| Formula | Method | Remark | Electron barrier from the first layer into the second [eV] |
|---|---|---|---|
| In0.5Ga0.5P/In0.625Al0.375As0.5625Sb0.4375 heterojunction on a (001) GaSb substrate | ML-HSE06+SOC | this method failed a lab check | 0.23 |
| AlAs0.4375P0.5625/GaAs0.1875P0.8125 heterojunction on a (001) GaAs substrate | ML-HSE06+SOC | this method failed a lab check | 0.26 |
| AlAs0.25P0.75/In0.375Ga0.625As heterojunction on a (001) GaAs substrate | ML-HSE06+SOC | this method failed a lab check | -0.09 |
| In0.1875Al0.3125Ga0.5N/AlN heterojunction on a (0001) Al0.1875Ga0.8125N substrate | ML-HSE06+SOC | this method failed a lab check | 1.55 |
| In0.875Ga0.125As0.3125P0.6875/In0.25Al0.75As0.5625Sb0.4375 heterojunction on a (001) AlSb substrate | ML-HSE06+SOC | this method failed a lab check | 0.82 |
| Al0.625In0.375N/In0.1875Al0.8125N heterojunction on a (10−10) GaN substrate | ML-HSE06+SOC | this method failed a lab check | 0.56 |
| Si0.40625Ge0.59375/Hg0.0625Zn0.1875Cd0.75S heterojunction on a (110) Si0.63Ge0.37 substrate | ML-HSE06+SOC | this method failed a lab check | -0.50 |
| In0.125Ga0.875As0.5625Sb0.4375/In0.1875Al0.3125Ga0.5As heterojunction on a (001) GaAs substrate | ML-HSE06+SOC | this method failed a lab check | 0.07 |
| In0.1875Ga0.8125Sb/In0.0625Al0.9375As0.375Sb0.625 heterojunction on a (110) GaSb substrate | ML-HSE06+SOC | this method failed a lab check | 0.38 |
| Al0.8125Ga0.1875Sb/In0.4375Ga0.5625As0.75Sb0.25 heterojunction on a (001) InAs substrate | ML-HSE06+SOC | this method failed a lab check | -1.16 |
| In0.6875Al0.1875Ga0.125As/MgSe heterojunction on a (001) GaAs substrate | ML-HSE06+SOC | this method failed a lab check | 0.69 |
| In0.375Al0.625P/Hg0.3125Zn0.6875S heterojunction on a (001) GaAs0.75Sb0.25 substrate | ML-HSE06+SOC | this method failed a lab check | -0.54 |
| In0.3125Ga0.6875As0.6875P0.3125/Hg0.3125Zn0.6875Se heterojunction on a (001) GaP0.6875Sb0.3125 substrate | ML-HSE06+SOC | this method failed a lab check | -0.39 |
| GaP/In0.375Al0.3125Ga0.3125P heterojunction on a (110) InP substrate | ML-HSE06+SOC | this method failed a lab check | 0.30 |
| Al0.0625Ga0.9375N/AlP0.625Sb0.375 heterojunction on a (001) GaAs substrate | ML-HSE06+SOC | this method failed a lab check | -0.04 |
| AlAs0.9375Sb0.0625/GaAs0.8125P0.1875 heterojunction on a (001) In0.875Al0.125As substrate | ML-HSE06+SOC | this method failed a lab check | -0.41 |
| In0.0625Al0.9375P/AlAs0.3125P0.6875 heterojunction on a (110) GaAs substrate | ML-HSE06+SOC | this method failed a lab check | 0.03 |
| Zn0.375Cd0.625S0.0625Se0.9375/InP0.6875Sb0.3125 heterojunction on a (001) GaSb substrate | ML-HSE06+SOC | this method failed a lab check | -0.06 |
| MgS0.4375Se0.5625/In0.3125Al0.6875As on InP(110) | ML-HSE06+SOC | this method failed a lab check | -0.15 |
| Si0.875Sn0.125/GaAs heterojunction on a (001) GaAs substrate | ML-HSE06+SOC | this method failed a lab check | 0.35 |
| In0.875Ga0.125Sb/In0.625Al0.375Sb heterojunction on a (110) InSb substrate | ML-HSE06+SOC | this method failed a lab check | 0.36 |
| Ge/In0.25Al0.75As0.375P0.625 heterojunction on a (001) Ge substrate | ML-HSE06+SOC | this method failed a lab check | -0.04 |
| In0.5625Ga0.4375As/InAs0.9375Sb0.0625 heterojunction on a (001) InP substrate | ML-HSE06+SOC | this method failed a lab check | -0.15 |
| Al0.4375Ga0.5625As/GaAs0.625Sb0.375 heterojunction on a (001) InP substrate | ML-HSE06+SOC | this method failed a lab check | -0.27 |
| GaSb/In0.25Ga0.75As0.25Sb0.75 heterojunction on a (001) GaSb substrate | ML-HSE06+SOC | this method failed a lab check | -0.35 |
| GaAs0.9375Sb0.0625/Hg0.625Zn0.375S0.1875Se0.625Te0.1875 heterojunction on a (001) Si substrate | ML-HSE06+SOC | this method failed a lab check | -0.88 |
| HgS/Zn0.8125Cd0.1875S heterojunction on a (001) GaAs substrate | ML-HSE06+SOC | this method failed a lab check | 1.58 |
| ZnSe/Hg0.1875Mg0.8125S heterojunction on a (001) InP substrate | ML-HSE06+SOC | this method failed a lab check | -0.04 |
| In0.1875Al0.125Ga0.6875As0.5P0.5/Si0.28125Ge0.71875 on Ge(001) | ML-HSE06+SOC | this method failed a lab check | -0.23 |
| Si0.28125Ge0.6875Sn0.03125/Si0.5Ge0.5 heterojunction on a (110) Si0.875Sn0.125 substrate | ML-HSE06+SOC | this method failed a lab check | -0.10 |
| Hg0.3125Cd0.6875Te/Cd0.8125Mg0.1875Se0.25Te0.75 heterojunction on a (001) CdTe substrate | ML-HSE06+SOC | this method failed a lab check | 0.36 |
| In0.3125Al0.1875Ga0.5As0.625P0.375/Zn0.375Cd0.25Mg0.375Se0.875Te0.125 on ZnTe(001) | ML-HSE06+SOC | this method failed a lab check | 0.30 |